Estimated by a model fitted to DFT

{"formula": "diamond", "case": "interstitial H next to interstitial Li", "xc": "ML-HSE06", "remark": "shallow levels aren't counted", "position of the +2/+1 level above the VBM [eV]": 0.16}
{"formula": "HfZrO4", "sg": "Pc", "case": "substitutional K on the Zr site paired with the C-on-O substitution at nearest-neighbour distance, an ordered alloy", "xc": "ML-predicted HSE06", "remark": "shallow levels aren't counted", "ε(+1/-1) above the valence band maximum [eV]": 3.46}
{"formula": "bulk 2H-MoS2", "case": "nearest-neighbor pair of a vacancy on the S site and B in place of one Mo atom", "xc": "ML-predicted HSE06", "remark": "shallow levels aren't counted", "-1/-2 charge-state transition energy above the VBM [eV]": 0.74}
{"formula": "α-Al2O3", "case": "Si_Al-C_i complex", "xc": "surrogate HSE06", "remark": "shallow levels aren't counted", "-2/-3 level relative to the VBM [eV]": 7.14}
{"formula": "2H-WSe2", "case": "Be_W-Cl_Se pair", "xc": "surrogate HSE06", "remark": "shallow levels aren't counted", "location of ε(-1/-2) above the valence band edge [eV]": 0.71}
{"formula": "monoclinic zirconium(IV) oxide", "case": "defect pair of interstitial fluorine and interstitial vanadium", "xc": "ML-estimated HSE06", "remark": "shallow levels aren't counted", "transition level above valence band (-1/-2) [eV]": 4.96}
{"formula": "cubic Y2O3", "case": "1NN complex of the Ge-on-Y substitution with Zn substituting for Y", "xc": "estimated HSE06", "remark": "shallow levels aren't counted", "+1/0 level relative to the VBM [eV]": 1.06}
{"formula": "rutile GeO2", "case": "Ga on Ge's site next to interstitial Ni", "xc": "ML-predicted HSE06", "remark": "shallow levels aren't counted", "energy of the 0/-1 transition above the valence band top [eV]": 3.5}
{"formula": "zinc-blende ZnTe", "case": "one N atom in place of a host Te atom with an interstitial Cr atom as its nearest neighbour", "xc": "ML-predicted HSE06", "remark": "shallow levels aren't counted", "ε(+1/0) − E_V [eV]": 0.61}
{"formula": "bixbyite Sc2O3", "case": "Hf on the Sc sublattice and a single Se atom replacing O side by side", "xc": "estimated HSE06", "remark": "shallow levels aren't counted", "energy of the +1/0 transition above the valence band top [eV]": 4.99}
{"formula": "monoclinic HfO2", "sg": "P21/c", "case": "Te on the O site next to an extra, interstitial Co atom", "xc": "estimated HSE06", "remark": "shallow levels aren't counted", "thermodynamic charge transition level (+8/+7) from the valence band [eV]": 0.37}
{"formula": "anatase TiO2", "sg": "I41/amd", "case": "Ta at a site normally held by Ti in the first coordination shell of the Si-on-O substitution", "xc": "ML-HSE06", "remark": "shallow levels aren't counted", "+7/+5 ionization level above the VBM [eV]": 2.25}